Learned estimates of DFT results for possibly hypothetical materials (not first-principles results).

With ML-r²SCAN with HSE06's shift, we obtain for amorphous Ge0.41Sb0.05Se0.54 (remark: a learned potential made the glass; this method failed a lab check) a predicted optical band gap Eg from the Tauc plot of 1.04 eV.
With ML-DFT-r2SCAN, we obtain for metaboric acid (P2_12_12_1, no. 19) a static k value of 6.17.